Approximate values: calculated results with some random noise added.

What does approximate r²SCAN give for the unrelaxed work of separation of CuW on amorphous Al2O3 (remark: a learned potential made the glass)? about 1.2 J/m².
Property: unrelaxed work of separation; system: single-layer phosphorene supported on VS2; approximate r2SCAN+rVV10 value: 0.2 J/m².
Question: For the amorphous HfSiO4–largely disordered LaNb interface, with 2 interfacial O atoms per nm² (remark: a learned potential made the glass), what is the unrelaxed work of separation in approximate r²SCAN? Answer: 2.8 J/m².
[approximate r²SCAN] The unrelaxed work of separation for the amorphous Al2O3–largely disordered Tl3Zr interface, with 7 interfacial O atoms per nm² (remark: a learned potential made the glass) is 3.0 J/m².
The approximate r²SCAN result for the unrelaxed work of separation of the amorphous HfO2–AlZr interface (remark: a learned potential made the glass) is about 2.7 J/m².
Density functional theory with approximate r²SCAN puts the unrelaxed work of separation for the amorphous HfSiO4–Ti3Nb interface (remark: a learned potential made the glass) at 2.97 J/m².
The value we adopt for the approximate r²SCAN unrelaxed work of separation of the amorphous HfSiO4–Ta3La interface (remark: a learned potential made the glass) is 1.9 J/m².
According to approximate r2SCAN+rVV10, the unrelaxed work of separation for single-layer HfS2 supported on CuZn(110) equals about 0.27 J/m².
We consider crystalline WZr on amorphous HfO2 with 7 O/nm² between them (remark: a learned potential made the glass), for which the approximate r²SCAN unrelaxed work of separation is 2.66 J/m².
According to approximate r²SCAN, the unrelaxed work of separation for the amorphous SiO2–AlW interface (remark: a learned potential made the glass) equals 0.6 J/m².
Turning to the amorphous HfO2–BeSi3 interface (remark: a learned potential made the glass), the approximate r²SCAN unrelaxed work of separation amounts to 2.5 J/m².
